# Learned estimates of DFT results (not simulated directly)

ML-r2SCAN+rVV10 run on Cs₂AsGeTe₄(103) surface [I4̄2m] finished: surface energy = 0.24 J/m2
ML-r2SCAN with HSE06 band edges run on MgHgSi2P4 [I-4], Al on Si's site, in the growth that favours it most (remark: further charges may be stable) finished: formation energy with Fermi level in mid gap = 0.47 eV
ML-r2SCAN run on RbKTeF₆ [Pnnm] finished: hole mass = 11.5 m_e
ML-r2SCAN+rVV10 run on Nb₂MnCrGe₂ [Pmn2₁] finished: predicted band gap = 0.00 eV
ML-r2SCAN run on V3Ge on Si(001), with segregated Sc finished: interface energy = 0.55 J/m²
ML-r2SCAN on a learned potential's paths run on HfPo [P-6m2], Po migration by the vacancy mechanism, path: the easiest finished: migration barrier = 2.01 eV
ML-r2SCAN with HSE06 band edges run on Na₂MgNb₄O₈ [P2/m], F-for-O substitution (remark: further charges may be stable) finished: transition level above valence band (+1/0) = 1.08 eV
ML-r2SCAN run on Fe12O17(ZrO3) [R3], (10-11) surface finished: surface energy = 1.19 J/m2
ML-r2SCAN run on ordered Sn₀.₇₅Si₀.₂₅O₂ [Immm] finished: bulk modulus = 218 GPa
ML-HSE06 run on amorphous Mg66Si34 oxynitride with 19% N (remark: a learned potential made the glass) finished: predicted gap with tail states = 4.06 eV
ML-r2SCAN run on Sc4MoAl3 [Fm-3m] finished: plasma frequency = 2.72 eV
an ML model of a learned potential run on Ge₃₃.₁Al₄.₁O₄₄N₁₈.₉ glass finished: density = 3.71 g/cm³
ML-r2SCAN+rVV10 with HSE06 band edges run on ordered In₀.₈₇₅Al₀.₁₂₅P [F4̄3m], Co-for-In substitution, in the growth that favours it most (remark: further charges may be stable) finished: formation energy with Fermi level in mid gap = 1.63 eV
ML-r2SCAN run on NiSb/diamond(111) finished: interface energy = 3.71 J/m²
ML-r2SCAN run on glassy cobalt-titanium-hafnium-boron (79 at.% Co, 4 at.% Ti, 4 at.% Hf and 13 at.% B) (remark: a learned potential made the glass; the modulus is about 15% above a fully relaxed glass's) finished: Young's modulus = 164 GPa
ML-r2SCAN run on Hf-Ga-La-O glass (cation ratio Hf:Ga:La = 57:30:13) (remark: a learned potential made the glass) finished: static dielectric constant = 17.6
ML-r2SCAN+rVV10 run on BaNi2Zn2 [Fddd] finished: predicted band gap = 0.00 eV
ML-HSE06+SOC run on In0.1875Al0.8125As0.5625Sb0.4375/AlP0.375Sb0.625 on InP(001) (remark: this method failed a lab check) finished: hole barrier from the first layer into the second = 0.04 eV
ML-r2SCAN+rVV10 with HSE06 band edges run on P4/mmm TiAlN2(001) [rock salt (100)] on Pm-3m LaAlO3(110) (remark: this method failed a lab check) finished: electron barrier = 0.32 eV
an ML model of the study of adsorption in HSE06 (starting from r2SCAN's structures) run on NbTe₃(010) surface [Cmcm] finished: adsorption energy of N by HSE06 = 1.86 eV
ML-r2SCAN+rVV10 with HSE06 band edges run on Fm-3m Na2Te(111) on Cmcm La3TaO7(001), fit 2 finished: valence offset (film less substrate) = 1.65 eV
ML-r2SCAN+rVV10 with HSE06 band edges run on InPO₄(001) [Cmcm] on Bi₂Te₂Se(0001) [R3̄m] finished: valence offset (film less substrate) = -0.87 eV
ML-r2SCAN+rVV10 run on LaSnSe3 [P21/c] finished: mean lattice thermal conductivity with one isotope of each element at 300 K by the Boltzmann equation in r2SCAN = 0.66 W/(m K)
ML-r2SCAN run on Hf4RuCoGa2 [R-3m] finished: predicted band gap = 0.00 eV